Estimated by a model fitted to DFT

zinc-blende GaP, Ru_i carrying total charge +4
functional: estimated r2SCAN
activation energy for migration: 1.95 eV

SiC, Re in interstitial configuration in the +1 charge state, 4H
functional: ML-HSE06
long-range migration barrier: 3.18 eV

Ge, Y_Ge with a neighbouring V_Ge in charge state 0, diamond-cubic
functional: surrogate r2SCAN
kinetic barrier to long-range diffusion: 2.14 eV

Si2N2O, As_int(0), orthorhombic
functional: surrogate HSE06
migration barrier: 0.79 eV